Crystal & Symmetry & Theory & Remark & Result \\
\hline
B0.9Ga0.1O1.5–ML MoS2 interface & - & ML-r²SCAN with hybrid band edges & a learned potential made the glass; this method failed a lab check & conduction band offset (CBO, barrier for electrons) 3.14 eV \\
Cr2C (chromium carbide) & P-3m1, #164 & ML-DFT (r2SCAN) & - & direction-averaged coefficient of linear thermal expansion (CLTE) at 300 K 7.8 ppm/K \\
GaSb/In0.1875Al0.8125As0.1875Sb0.8125 interface, pseudomorphic on Al0.125Ga0.875Sb(001) & - & ML-HSE06 + spin-orbit coupling & this method failed a lab check & valence band lineup (GaSb measured from In0.1875Al0.8125As0.1875Sb0.8125) 0.44 eV \\
MoBr2F2 & P21, #4 & ML-r²SCAN+U & - & hole effective mass 3.6 mₑ \\